Estimates from a network trained on simulations for real and hypothetical materials (not first-principles results):

With ML-PBEsol+U, we obtain for cerium(III) vanadium(III) oxide [P2$_1$/c, #14] an ionic permittivity of 17.5.
With ML-r2SCAN, we obtain for I1 O4 P1 Sn2 [Cmmm, #65] an ionic permittivity of 22.2.
Calculations on Cs1 O12 Sb3 Zr2 [R$\bar{3}$c, #167] with ML-r2SCAN yield an ionic permittivity of 9.2.
With ML-r2SCAN, we obtain for Rb32Ge7CO32 [P-1] an ionic permittivity of 5.6.
Calculations on Ba3 Hf1 O18 Ti2 W3 [P2$_1$, #4] with ML-r2SCAN yield an ionic permittivity of 22.9.
With ML-r2SCAN, we obtain for Ac2 O6 S1 [C2/c, #15] an ionic permittivity of 10.1.
Calculations on Ag8 Ba3 Ge2 S4 Te8 Y2 [P$\bar{1}$, #2] with ML-r²SCAN and r²SCAN+rVV10 yield an ionic permittivity of 11.9.
With ML-r²SCAN+U and HSE06, we obtain for B2 Co1 Ga1 O6 [C2/c, #15] an ionic permittivity of 5.7.
With ML-r2SCAN, we obtain for ScTaO4 [P2/c] an ionic permittivity of 15.5.
Calculations on thulium orthoniobate [P2/c, #13] with ML-r2SCAN yield an ionic permittivity of 13.0.
Calculations on Fr1 Pd3 Rb3 S3 Te2 [Immm, #71] with ML-r²SCAN and r²SCAN+rVV10 yield an ionic permittivity of 3.48.
With ML-r2SCAN, we obtain for NbPO5 [C2] an ionic permittivity of 10.6.
Calculations on Cu3 Ni3 O16 Ta4 [P$\bar{1}$, #2] with ML-r²SCAN and HSE06 yield an ionic permittivity of 12.6.
With ML-r2SCAN, we obtain for Bi2 Br1 Dy1 O4 [P4/mmm, #123] an ionic permittivity of 18.5.
Calculations on O6 Sn1 Sr1 Ti2 [Amm2, #38] with ML-r2SCAN yield an ionic permittivity of 17.3.
With ML-r²SCAN+U and HSE06, we obtain for Cr1 O6 S1 Y1 [P$\bar{3}$1c, #163] an ionic permittivity of 8.5.